Estimated by a model fitted to DFT

I4/mmm Pa(110) on Pm-3m VRh3(111) | estimated r2SCAN+rVV10 | work of separation: 4.8 J/m²
Hf (10-11) on a Bi3Se4 (0001) substrate | estimated r2SCAN+rVV10 | work of separation: 3.3 J/m²
CeO2 (110) on a Rb2O (110) substrate | estimated r2SCAN+rVV10 | work of separation: 1.1 J/m²
Fm-3m HfN(100) on Fm-3m CdF2(110) | estimated r2SCAN+rVV10 (remark: this method failed a lab check: work of separation) | work of separation: 2.5 J/m²
Sn (110) on a NaCl (100) substrate | estimated r2SCAN+rVV10 (remark: this method failed a lab check: work of separation) | work of separation: 0.2 J/m²
Ti2O (0001) on an Ag2SO4 (001) substrate | estimated r2SCAN+rVV10 (remark: this method failed a lab check: work of separation) | work of separation: 3.2 J/m²
YbIn (100) on an In (101) substrate | estimated r2SCAN+rVV10 | work of separation: 1.7 J/m²
P63/mcm Zr5Al3C(10-11) on R-3m RbLuSe2(10-14) | estimated r2SCAN+rVV10 (remark: this method failed a lab check: work of separation) | work of separation: 1.2 J/m²